Approximate values: calculated results with some random noise added.

When a pair made of potassium at an interstitial site and a hafnium-on-silicon substitution in quartz (O2Si) (P3_221, no. 154) (remark: the host may rearrange around Hf_Si–K_i(0)) is treated with approximate HSE, the metastable transition level ε(+/0) measured down from the CBM is about 1.2 eV.
Within approximate r²SCAN, the solute-vacancy binding energy (positive = attractive) for diffusion of tantalum-site zinc via tantalum vacancies in Ta (Im-3m, no. 229, bcc) comes to about 0.42 eV.
We report the approximate r²SCAN unrelaxed work of adhesion for crystalline AlNi on amorphous Al2O3 (remark: a learned potential made the glass) as 1.9 J/m².
Turning to a pair made of a nitrogen-on-oxygen substitution and a carbon-on-oxygen substitution in monoclinic Ga2O3, the approximate HSE transition level ε(+/−) measured from the VBM amounts to 3.2 eV.
Density functional theory with approximate HSE puts the valence band offset (Si0.75Ge0.25 relative to Si) for the interface of Si0.75Ge0.25 grown on (001) silicon (remark: the alloy is an ordered stand-in) at about 0.01 eV.
The approximate r²SCAN Eb (> 0 is attractive) for C_Si (q = -1) + O_N (q = -1) ⇌ (C_Si–O_N) (q = -2) for a pair made of an oxygen-on-nitrogen substitution and a carbon-on-silicon substitution in beta-N4Si3 (remark: the host may rearrange around O_N(-1)) is about 1.79 eV.
This section concerns diffusion of interstitial tin in F3Y (Pnma, no. 62, orthorhombic, q=0), whose Em (3D, upper bound) in approximate r²SCAN is about 1.72 eV.
The approximate HSE functional places the transition level ε(−/2−) measured down from the CBM for a pair made of a scandium-on-hafnium substitution and a fluorine-on-oxygen substitution in monoclinic HfO2 (P2_1/c, no. 14) (remark: at or just beyond a band edge in HSE06) at -0.1 eV.
Going by approximate r²SCAN, the lowest energy found at a separation of 5.45 Å relative to the nearest-neighbor pair (charge state 0) for a pair made of substitutional zinc and substitutional selenium in diamond cubic Si (Fd-3m, no. 227) should be 1.46 eV.
According to approximate r²SCAN, the impurity energy in bulk germanium relative to bulk silicon for interstitial copper at the interface of germanium grown on (001)-oriented silicon (1.69·10¹⁴ at./cm²) (remark: another sort of site lies lower) equals about 0.6 eV.
The predicted activation energy for diffusion for diffusion of copper-site magnesium via copper vacancies in Cu (Fm-3m, no. 225, fcc), using approximate r²SCAN, is 1.6 eV.
